These calculated values have been blurred a little, so none is exact

[approximate HSE06 hybrid DFT] diamond cubic Si (Fd-3m), Al on Si's site next to Te on Si's site: binding energy E_b for Al_Si′ + Te_Si•• ⇌ (Al_Si-Te_Si)• (isolated defects minus complex) = 1.12 eV
[approximate HSE06 hybrid DFT] wurtzite GaN (P63mc), Mn on Ga's site next to Sn on Ga's site: binding energy E_b for Mn_Ga′ + Sn_Ga• ⇌ (Mn_Ga-Sn_Ga)× (isolated defects minus complex) = 0.28 eV
[approximate HSE06 hybrid DFT] o-HfO₂ (Pca2₁, No. 29), O vacancy next to O-site F: binding energy E_b for F_O• + V_O′′ ⇌ (F_O-V_O)′ (isolated defects minus complex) = 0.25 eV
[approximate HSE06 hybrid DFT] theta-Al₂O₃, O vacancy next to an O vacancy: binding energy E_b for V_O× + V_O× ⇌ (V_O-V_O)× (isolated defects minus complex) = 0.02 eV
[approximate HSE06 hybrid DFT] β-Ga₂O₃, Ga-site Li next to Ga-site In: binding energy E_b for neutral pair from neutral constituents (isolated defects minus complex) = 0.2 eV
[approximate HSE06 hybrid DFT] hexagonal La2O3 (P-3m1), Ge on La's site next to N on O's site (remark: the host may rearrange around N_O(+2)): binding energy E_b for Ge_La• + N_O•• ⇌ (Ge_La-N_O)••• (isolated defects minus complex) = 0.8 eV
[approximate HSE06 hybrid DFT] HfZrO4 (Pc), Ga on Hf's site next to Sc on Hf's site, an ordered alloy (remark: the host may rearrange around Ga_Hf–Sc_Hf(+1); a lower state of Ga_Hf–Sc_Hf(+1) may be missing; the host may rearrange around Ga_Hf(+1)): binding energy E_b for Ga_Hf• + Sc_Hf× ⇌ (Ga_Hf-Sc_Hf)• (isolated defects minus complex) = 1.16 eV
[approximate HSE06 hybrid DFT] α-quartz SiO₂ (P3₂21, No. 154), Si-site P next to Si-site Ga: binding energy E_b for Fermi energy at the valence band edge (isolated defects minus complex) = 0.39 eV
[approximate HSE06 hybrid DFT] monoclinic ZrO₂, O vacancy next to Zr-site Si: binding energy E_b for Si_Zr× + V_O× ⇌ (Si_Zr-V_O)× (isolated defects minus complex) = 0.76 eV
[approximate HSE06 hybrid DFT] 4H-SiC, Si-site Sc next to C-site O: binding energy E_b for neutral pair from neutral constituents (isolated defects minus complex) = 3.98 eV
[approximate HSE06 hybrid DFT] wurtzite AlN, Al-site Si next to Al-site Sc: binding energy E_b for Sc_Al× + Si_Al′ ⇌ (Sc_Al-Si_Al)′ (isolated defects minus complex) = 0.47 eV
[approximate HSE06 hybrid DFT] 2H-WSe₂, Se vacancy next to W-site Mo: binding energy E_b for Fermi energy at mid-gap (isolated defects minus complex) = 0.12 eV